Approximate values: calculated results with some random noise added.

Density functional theory with approximate r2SCAN (Ansatz, on a learned potential's structure, grain ang: 18, mesh ang: 32, relaxed ang: 12) puts the average segregation energy per defect for a Σ13(510) grain boundary in Mo with vacancies at both the loose site and the tight site at about -3.21 eV.
For the average segregation energy per defect of Σ9(114) Cu GB + S_Cu (loose site), approximate r2SCAN (Ansatz, on a learned potential's structure, mesh ang: 32) yields 0.01 eV.
Property: average segregation energy per defect; system: a Σ13(134) grain boundary in Ir with N in hole 3 and F for its roomy atom and N for its tight atom; approximate r²SCAN value: about -0.4 eV.
The approximate r2SCAN (VASP, on a learned potential's structure, coarse mesh) functional places the average segregation energy per defect for a Σ27(115) grain boundary in Ir with P in hole 1 at -2.8 eV.
For a (10-11) grain boundary in Ru with its tight atom taken out, we find the approximate r²SCAN average segregation energy per defect to be -1.5 eV.
Approximate r2SCAN (VASP, on a learned potential's structure, coarse mesh, spin orbit: True) average segregation energy per defect for a Σ11(332) grain boundary in Ir with Cl for its roomy atom and Cl for its tight atom: about -2.7 eV.
In this work, the average segregation energy per defect for a Σ17(530) grain boundary in Cu with S for its tight atom at the approximate r²SCAN level is about -1.13 eV.
Q: What is the approximate LDA (VASP, on a learned potential's structure, mesh ang: 32) average segregation energy per defect for a (11-21) grain boundary in Ru with O in hole 1? A: -1.1 eV.
The approximate r2SCAN (Ansatz, on a learned potential's structure, mesh ang: 32) result for the average segregation energy per defect of the Mo Σ3(110) twist GB with substitutional S at the open site is -0.80 eV.
Evaluating the average segregation energy per defect for a Σ11(113) GB in Ir with substitutional Si at the compressed site with approximate r2SCAN (Ansatz, on a learned potential's structure, coarse mesh) gives about -0.32 eV.
The short answer is that the approximate r2SCAN (VASP, on a learned potential's structure, coarse mesh) average segregation energy per defect for the Ru Σ7(0001) twist grain boundary with O at interstitial site 1 and P substituted at the loose site is about -1.36 eV.
